Estimated by a model fitted to DFT

When P at a site normally held by O paired with Zr on the Hf sublattice at nearest-neighbour distance in monoclinic HfO2 [P21/c] is calculated with ML-estimated HSE06, the fixed-charge binding energy for P_O(+3) + Zr_Hf(0) → P_O–Zr_Hf(+3) is 0.12 eV.